1. FrLiSO3·2H2O (space group Cm): ML-r²SCAN (remark: without LO-TO splitting) top zone-centre optical mode 3367 cm-1